Crystal, Symmetry, System, Theory, Remark, Result
Al9 Mg1 Ni2, I41/amd, -, ML-DFT-r2SCAN, -, fraction of daylight transmitted by a 10-nm-thick film 13 %
Sb1 Se8 Te3 Zr1, P-1, -, ML-r2SCAN+rVV10, -, ΔEf with SOC -0.4 eV per atom
C1 In1 Mg1 Y2, P4/mmm, -, ML-DFT-r2SCAN, -, ε2 at 1.5 eV excluding the intraband (Drude) term 12
Ca1 Cl3 K1, P63/mmc, -, ML-r2SCAN+rVV10 and r2SCAN, -, averaged LO-phonon energy ELO 21 meV
Gd2H4S, R-3m, -, ML-DFT-r2SCAN, -, energy offset of the next same-spin conduction band 0.1 eV
LaNiPd6, P4/mmm, -, ML-DFT-r2SCAN, "probably metallic, and in good metals electrons carry most of the heat", minimum lattice thermal conductivity 0.70 W m-1 K-1
LaCu4In6, P-6m2, -, ML-DFT-r2SCAN, "probably metallic, and in good metals electrons carry most of the heat", minimum lattice thermal conductivity 0.59 W m-1 K-1
H2 O4 P1 Rb1, Fdd2, 300 K, ML-DFT-r2SCAN, -, CV/V 1.7 MJ/(m³ K)
Al2 Fe5 Ga5, R-3m, -, ML-DFT-r2SCAN, -, ε2 at 1 eV excluding the intraband (Drude) term 32
Nb3 P1 Se1, P21/m, -, ML-DFT-r2SCAN, -, ħω_p (max) 3.4 eV
Ag1 Ce6 Pd2, Immm, "neutral V_Pd, Pd-rich growth conditions", ML-DFT-r2SCAN, -, unrelaxed defect formation energy 2.2 eV
In1 La1 Pt1, Pnma, -, ML-DFT-r2SCAN, -, ε2 at 1 eV excluding the intraband (Drude) term 39
Au1 Hf3 O1, Cmcm, -, ML-DFT-r2SCAN, -, L* 77
P-6m2 WN(10-10) on top of P6/mmm LaZn5(10-10), -, -, ML-r2SCAN+rVV10, -, contact potential 1.3 eV
Au3 La3 Sb4, I-43d, -, ML-r2SCAN+rVV10 shifted to the HSE06 gap, -, coefficient of direct absorption for 589 nm light 64 per μm
K1 S2 Sm1(10-14) slab, R-3m, from the bulk band edges, ML-r2SCAN+rVV10, 4f levels left out, electron affinity χ 2.5 eV